Surrogate-model predictions for materials that may not exist (not simulated directly).

crystal & symmetry & system & method & remark & result \\
\hline
Cu5ZnSi & P4/mmm & - & ML-r²SCAN & - & Drude plasma frequency 7.70 eV \\
(11-20) Fe$_4$Sc$_4$AlGe$_3$ surface & P-6m2, no. 187 & - & ML-GGA-PBEsol & - & E$_{surf}$ 1.76 J/m² \\
ordered CdTe$_{0.75}$S$_{0.25}$ & Pmm2, no. 25 & In substituting for Cd (In$_{Cd}$) & ML-r2SCAN+rVV10 with HSE06 band edges & further charges may be stable & (+1/0) charge transition level above the VBM 1.33 eV \\
YCu2S3 & C2/m & - & ML-r2SCAN+rVV10 & - & Drude plasma frequency 1.97 eV \\
Cu$_2$GeTeS$_2$ & Imm2, no. 44 & - & ML-r²SCAN & without LO-TO splitting & maximum zone-center phonon frequency (no LO-TO splitting) 366 cm⁻¹ \\
ordered Si$_{1.5}$Ge$_{0.5}$Sb$_3$AsS$_{12}$ & P2$_1$, no. 4 & - & ML-r²SCAN & - & ε$_∞$ (r2SCAN) 6.41 \\
(100) MnRh$_2$Te$_2$Se$_2$ surface & C2/m, no. 12 & - & ML-RPBE & - & DFT-RPBE adsorption energy E$_{ads}$ of H 0.17 eV \\
melt-quenched amorphous Ge$_{38}$Te$_{35}$Se$_{27}$ & - & - & ML-r2SCAN+D3 & a learned potential made the glass & formation energy -0.04 eV atom⁻¹ \\
Al$_3$Sc(111)/Y$_2$Si$_2$O$_7$(111) (thortveitite type) & - & - & ML-r2SCAN+rVV10 with HSE06 band edges & - & n-type SBH 1.93 eV \\
ScMo6Pd8 & Cm & (010) surface & ML-r²SCAN & - & E$_{surf}$ 2.07 J/m² \\
amorphous Ta76Al12Nb12 oxide & - & - & ML-r2SCAN+rVV10 & a learned potential made the glass & formation energy -3.02 eV atom⁻¹ \\
BaY$_2$CoO$_5$ & Immm, no. 71 & - & ML-r2SCAN+U & - & conduction-band effective mass 0.85 m0 \\